## Sc7Bi (space group Fm-3m)
ML-DFT-r2SCAN results
stiffness coefficient c11: 79 GPa

## trigonal W(N₃)₆ (space group P-3)
ML-r2SCAN+rVV10 results
stiffness coefficient c11: 34 GPa